# Values estimated by a neural network for possibly hypothetical materials

Q: What does ML-HSE06 + spin-orbit coupling give for CdTe/Hg0.5625Mg0.4375Te on Zn0.4375Mg0.5625Te(110) (remark: this method failed a lab check)?
A: The barrier height for holes going from CdTe to Hg0.5625Mg0.4375Te is 0.02 eV.